Properties predicted by machine learning for materials that may not exist (not first-principles results):

Fm3̄m Al (111) contact to P4₃2₁2 Y₂Ge₂O₇ (001) by ML-r2SCAN+rVV10 with HSE06 band edges (remark: this method failed a lab check) → hole barrier height 4.96 eV
I4₁md NbAs (001) contact to F4̄3m YNiBi (110) by ML-r2SCAN+rVV10 with HSE06 band edges (remark: this method failed a lab check) → hole barrier height 0.01 eV
Fm3̄m Pd (100) contact to I4̄2d CuGaTe₂ (103) by ML-r2SCAN+rVV10 with HSE06 band edges (remark: this method failed a lab check) → hole barrier height 0.29 eV
Fm-3m Pd(100) on Pa-3 MgSe2(100) by ML-r2SCAN+rVV10 with HSE06 band edges (remark: this method failed a lab check) → hole barrier height 0.97 eV